{"compound": "orthorhombic Cu₂Ga₃Mg₃", "space_group": "Cmcm", "method": "ML-r2SCAN", "L* (CIELAB colour)": 84.9}
{"compound": "cubic HfReV₄", "space_group": "F-43m", "method": "ML-r2SCAN", "L* (CIELAB colour)": 84.0}
{"compound": "tetragonal Bi₃La₂Pd₄Zn", "space_group": "P-4m2", "method": "ML-r2SCAN+rVV10", "L* (CIELAB colour)": 73.7}
{"compound": "orthorhombic Ag₅Ca₂O₅", "space_group": "Amm2", "method": "ML-r2SCAN", "L* (CIELAB colour)": 52.4}
{"compound": "hexagonal Mg₃Sn", "space_group": "P6₃/mmc", "method": "ML-r2SCAN", "L* (CIELAB colour)": 90.2}
{"compound": "rhombohedral CaLa₃PPt₄Sr₃", "space_group": "R3m", "method": "ML-r2SCAN+rVV10", "L* (CIELAB colour)": 65.8}
{"compound": "tetragonal MoNb₄Si₃", "space_group": "I4/mcm", "method": "ML-r2SCAN", "L* (CIELAB colour)": 78.8}
{"compound": "PaNi2Al3", "space_group": "P6/mmm", "method": "ML-r2SCAN", "L* (CIELAB colour)": 77.7}